# Neural-network predictions for known or invented materials (not simulated directly)

We ran ML-r²SCAN on MoZr₂BN₂ [Cmcm] and found that its density is 7.5 g/cm³.
When C₁₆H₁₈OSe [P1̄] is calculated with ML-r2SCAN+rVV10 shifted to the HSE06 gap, the birefringence at 589 nm is 0.3.